Values estimated by a neural network for materials that may not exist

## amorphous Ti-Ca-O (cation ratio Ti:Ca = 57:43)
ML-r²SCAN+rVV10 results
remark: a learned potential made the glass
Young's modulus: 94 GPa

## amorphous Ti-Ta-Si-O (cation ratio Ti:Ta:Si = 37:35:28)
ML-r²SCAN+rVV10 results
remark: a learned potential made the glass
Young's modulus: 85 GPa

## amorphous boron-oxygen (8 at.% B and 92 at.% O, mass density 2.165 g cm⁻³)
ML-r²SCAN+rVV10 results
remark: a learned potential made the glass
Young's modulus: 77 GPa

## amorphous SiN1.174 (mass density 2.952 g cm⁻³)
ML-r²SCAN+rVV10 results
remark: a learned potential made the glass
Young's modulus: 264 GPa

## amorphous Si33.5In2.9O47.6N15.9
ML-r²SCAN+rVV10 results
remark: a learned potential made the glass
Young's modulus: 103 GPa

## amorphous nickel-zirconium-phosphorus (70 at.% Ni, 15 at.% Zr and 15 at.% P)
ML-DFT-r2SCAN results
remark: a learned potential made the glass; the modulus is about 15% above a fully relaxed glass's
Young's modulus: 125 GPa

## amorphous Te59Ga21Pb20 oxide
ML-r²SCAN+rVV10 results
remark: a learned potential made the glass
Young's modulus: 40.9 GPa

## amorphous germanium-antimony-sulfur (22 at.% Ge, 34 at.% Sb and 44 at.% S)
ML-r²SCAN+rVV10 results
remark: a learned potential made the glass
Young's modulus: 27.0 GPa

## amorphous Si64Al31Ca5 oxynitride with 41% N
ML-r²SCAN+rVV10 results
remark: a learned potential made the glass
Young's modulus: 152 GPa

## amorphous cobalt-nickel-yttrium (73 at.% Co, 14 at.% Ni and 13 at.% Y)
ML-DFT-r2SCAN results
remark: a learned potential made the glass; the modulus is about 15% above a fully relaxed glass's
Young's modulus: 115 GPa

## amorphous Al-B-Si-O (cation ratio Al:B:Si = 50:30:20)
ML-r²SCAN+rVV10 results
remark: a learned potential made the glass
Young's modulus: 85 GPa

## amorphous copper-phosphorus (91 at.% Cu and 9 at.% P)
ML-DFT-r2SCAN results
remark: a learned potential made the glass; the modulus is about 15% above a fully relaxed glass's
Young's modulus: 87 GPa